At the ML-r2SCAN level, In3Bi on amorphous Al2O3 (remark: a learned potential made the glass; this method failed a lab check) shows a WF_eff of 4.00 eV.
According to ML-r2SCAN with HSE06's shift, amorphous AlLaTaOx (Al:La:Ta = 59:35:6) (remark: a learned potential made the glass; this method failed a lab check) has a predicted E_g (Tauc) of 5.67 eV.
According to ML-HSE06, a Cl-on-O substitution (Cl_O) in Al2GeO5 [Cmcm] (remark: further charges may be stable) has an E(0/-1) - E_VBM of 5.13 eV.
At the ML-HSE06 + SOC level, GaAs0.625P0.375/Hg0.1875Cd0.5Mg0.3125S on InP(001) (remark: this method failed a lab check) shows a CBM of Hg0.1875Cd0.5Mg0.3125S relative to GaAs0.625P0.375 of -0.29 eV.
At the ML-r2SCAN with HSE06 band edges level, Hf2Ga3 on β-Ga2O3(001) (remark: this method failed a lab check) shows a φ_Bn of 0.02 eV.
According to ML-r2SCAN, the (111) surface of LaCoSb2 [P4/nmm] has a work function Φ of 3.88 eV.
According to ML-r2SCAN, a NiB contact on GaN (10-10) has an interfacial energy σ of 1.32 J m-2.
At the ML-DD-RSH-CAM level, Mg on B's site in Sr3B2N4 [C2/c] (remark: further charges may be stable) shows an E(0/-1) - E_VBM of 1.73 eV.
According to ML-r2SCAN, a ZrN contact on CdS (10-10) has an interfacial energy σ of 0.58 J m-2.
At the ML-r2SCAN level, amorphous HfSiMgAlOx (Hf:Si:Mg:Al = 66:19:12:3) (remark: a learned potential made the glass) shows a dielectric constant κ (static) of 14.4.
According to ML-r2SCAN, LiRbH3 [Pm-3m] has a shear modulus of 17.3 GPa.
At the ML-r2SCAN level, a neutral O-site vacancy (V_O) in AgZnO2 [C2/m] (at the O-rich extreme) shows an E_form of 1.52 eV.
At the ML-r2SCAN with HSE06 band edges level, a Cr3Ge contact on AlGaAs2 (001) (remark: this method failed a lab check) shows a φ_Bn of 0.95 eV.
According to ML-r2SCAN+rVV10, the (10-1) face of BaCuAuO4 [C2/m] has a valence band maximum below the vacuum level of 5.31 eV.
At the ML-r2SCAN level, Sm2PtO4 [Cmce] shows a bulk modulus B_0 of 157 GPa.
At the ML-r2SCAN+rVV10 level, the Ta2Se–1L GaSe interface shows an unrelaxed work of separation W_sep of 0.28 J m-2.
According to ML-r2SCAN+rVV10 with HSE06 band edges, the interface between Ta (110) and CdF2 (111) (fluorite structure) has a φ_Bn of 0.19 eV.
According to ML-r2SCAN, Ba6AcTlTe5Se3 [R3m] has an electronic dielectric constant of 5.75.
At the ML-r2SCAN+rVV10 level, amorphous Sn–Ge–S (17 at.% Sn, 18 at.% Ge and 65 at.% S) (remark: a learned potential made the glass) shows a mass per unit volume of 3.34 g/cm3.
At the ML-HSE06 level, Pb15CoS48 [Cm] shows a predicted energy gap of 0.89 eV.
At the ML-r2SCAN level, BiIrO3 [Pc] shows a room-temperature resistivity of 51 uOhm cm.
According to ML-RPBE, the (10-12) face of Ca6SiO8 [P6_3mc] has a C adsorption energy (RPBE) of 3.86 eV.
According to ML-HSE06 + SOC, the Al0.25Ga0.75As0.25Sb0.75–AlxGa1−xSb (x = 0.625) heterointerface grown on InP(001) (remark: this method failed a lab check) has a CBM of Al0.625Ga0.375Sb relative to Al0.25Ga0.75As0.25Sb0.75 of 0.01 eV.
At the ML-r2SCAN+rVV10 level, a neutral Se vacancy in K2MgPuSe4 [P2/m] (Se-rich) shows an E_form of 2.61 eV.